According to ML-r²SCAN, the (10-11) surface of NaTaO3 (R3c) has an ionization potential of 6.14 eV.

At the ML-r2SCAN with HSE06 band edges level, a Ca3Au contact on germanium(110) (remark: this method failed a lab check) shows an electron barrier of 0.57 eV.

At the ML-r2SCAN+rVV10 level, MgZn4GeTe4 (P-1) shows a hole mass of 0.51 m_e.

According to ML-r2SCAN+rVV10 with HSE06 band edges, a hexagonal molybdenum ditelluride (0001)/rhombohedral Al6Ge5(10-11) junction has a valence offset (film less substrate) of -0.46 eV.

At the ML-r²SCAN level, the (100) surface of Ca3MnO4 (Cmc21) shows an ionization potential of 2.68 eV.

At the ML-r²SCAN level, rhombohedral RbYbO2 (No. 166) shows a mean electron mass of 16.9 electron masses.

According to ML-r2SCAN+rVV10, the triclinic RbAgBr6(10-1) surface (No. 2) has a surface energy of 0.19 J/m².

According to ML-r²SCAN, tetragonal ScRh2Zn (No. 123) has a bulk modulus of 169 GPa.

According to ML-HSE06, LiZn6GaSO7 (Cm) has a predicted band gap of 2.71 eV.

According to ML-r2SCAN+rVV10 with HSE06 band edges, cobalt disilicide (110)/tungsten diselenide monolayer (remark: this method failed a lab check) has an electron barrier of 0.86 eV.

According to ML-r²SCAN, monoclinic Pd5Li2S3 (No. 15) has a predicted band gap of 0.00 eV.

At the ML-r2SCAN+rVV10 level, amorphous Ge14Ga22S22Te42 (remark: a learned potential made the glass) shows a Young's modulus of 27.3 GPa.